Rough figures, taken from calculations and perturbed at random.

The approximate DFT-r2SCAN segregation energy at the most favorable site for the La impurity in Au at T = 750 K is -1.29 eV.
What does approximate HSE06 with spin–orbit coupling give for the n-SBH change of substitutional Al on Si site 1 of plane 3, with 4 Si nearest neighbors, in sample 2 of an amorphous Ti₀.₃₃Si₀.₆₇ contact to Si? 0.52 eV.
Evaluating the segregation energy E_seg from the Si₀.₅Ge₀.₅ interior for Bi in place of Ge or Si at the interface of Si0.5Ge0.5 on Si(111) (1.95×10¹⁴ per cm²) (remark: the alloy is an ordered stand-in) with approximate DFT-r2SCAN gives about -0.1 eV.
What does approximate PBE0 give for the Eb ((In_Sn–Sb_Sn)[+1] formed from In_Sn[0] + Sb_Sn[+1], > 0 is attractive) of substitutional Sb on the Sn site neighboring substitutional In on the Sn site in rutile tin(IV) oxide (P4₂/mnm)? -0.28 eV.
For the unrelaxed W_sep for single-layer BiOI contacted by NbC(100), the approximate r²SCAN+rVV10 value is 0.72 J/m2.
If you need the (1 0 0) in-plane migration barrier for Sr migration by the vacancy mechanism in HfO2 (P21/c, monoclinic, on Hf's site, paired with a vacancy of Hf, charge -6) (remark: The guest and the vacancy have formal charges of one sign, so they may repel, and be kept together only by the definition), approximate DFT-HSE06 gives 3.10 eV.
Next is tin occupying the germanium site at the interface of GaAs grown on (001)-oriented germanium (sheet concentration of 1.55×10¹⁴ atoms/cm²), where approximate DFT-HSE06 puts the substitutional impurity energy in the bulk of the germanium, referenced to the principal interfacial site at about 0.2 eV.
Question: For La on Hf's site next to N on O's site in HfZrO4 (Pc, an ordered alloy), what is the Eb (neutral pair from neutral constituents, > 0 is attractive) in approximate DFT-HSE06? Answer: 2.09 eV.
The table lists the approximate DFT-HSE06 Eb (EF at the CBM, > 0 is attractive) for a vacancy of Si next to interstitial H in zinc-blende SiGe (F-43m, an ordered alloy) as about 1.20 eV.
